Machine-learning estimates, not calculations

Crystal; Functional; Remark; Work of separation (WoS) [J/m2]
tetragonal TiAlN2(001) [rock salt (100)] on hexagonal Pt2Ge(10-11); surrogate r²SCAN+rVV10; -; 2.6
hexagonal CaAgAs(10-10) on hexagonal CdS(0001)B; surrogate r²SCAN+rVV10; -; 1.35
Fm-3m CeO2(110) on Ibam SiS2(110); surrogate r²SCAN+rVV10; -; 0.29
hexagonal Re(0001) on tetragonal SnO2(101); surrogate r²SCAN+rVV10; this method failed a lab check: work of separation; 3.18
fluorite-type HgF2(111) on orthorhombic BaCO3(100); surrogate r²SCAN+rVV10; -; 0.83
P63/mmc Na3Sb(0001) on P-3m1 Mg3Sb2(0001); surrogate r²SCAN+rVV10; -; 0.79
C15 LuIr2(110) on cubic Laves phase HfMo2(110); surrogate r²SCAN+rVV10; -; 6.33
trigonal GeO2(10-10) on GaSe(0001) [P63/mmc]; surrogate r²SCAN+rVV10; -; 0.11
B20 PdGa(110) on cubic LaPt2(110); surrogate r²SCAN+rVV10; -; 2.58
Pnma LaLuO3(100) on I-42m Cu2ZnGeSe4(001); surrogate r²SCAN+rVV10; -; 0.8
F-43m NiMnSb(110) on Pnma TcP3(100); surrogate r²SCAN+rVV10; this method failed a lab check: work of separation; 2.04
monoclinic TaSb2(20-1) on α-CdP2(100); surrogate r²SCAN+rVV10; this method failed a lab check: work of separation; 0.75
cubic Ag3PO4(100) on cubic CaSe(100); surrogate r²SCAN+rVV10; -; 1.32
Pm-3m TiIr3(100) on P-4m2 Ga2AsP(100) [zincblende (110)]; surrogate r²SCAN+rVV10; this method failed a lab check: work of separation; 3.31
Fm-3m HfO2(110) on F-43m InP(110); surrogate r²SCAN+rVV10; -; 0.77
hexagonal BaAg5(0001) on β-Mn-type Mo3Al2C(100); surrogate r²SCAN+rVV10; -; 2.39
α-W(111) on orthorhombic CsCuO(010); surrogate r²SCAN+rVV10; this method failed a lab check: work of separation; 0.9
orthorhombic FeAl3Si2(110) on hexagonal HfB2(10-11); surrogate r²SCAN+rVV10; -; 3.13
orthorhombic TaNi3(001) on hexagonal WSe2(0001); surrogate r²SCAN+rVV10; this method failed a lab check: work of separation; 1.16
cubic Li2Se(110) on rhombohedral LaAlO3(11-20); surrogate r²SCAN+rVV10; -; 1.17
cubic ZrB12(100) on monoclinic TaSb2(20-1); surrogate r²SCAN+rVV10; -; 1.79
δ-Ni2Si(001) on rhombohedral Bi2Te2S(0001); surrogate r²SCAN+rVV10; this method failed a lab check: work of separation; 0.98
Cmcm YGe(010) on Pnma CaZrO3(100); surrogate r²SCAN+rVV10; this method failed a lab check: work of separation; 1.38
Cmcm ZrSi(001) on Fm-3m Rh(100); surrogate r²SCAN+rVV10; -; 4.9